Task: estimate the ML-HSE06 result for amorphous Si65Ta25Ti10 oxynitride with 18% N (remark: a learned potential made the glass).
Answer: predicted band gap including tail states 3.46 eV

Task: estimate the ML-r2SCAN+D3 result for amorphous Ge6Sb9Se16Te69 (remark: a learned potential made the glass).
Answer: predicted Eg (without band tails) 0.94 eV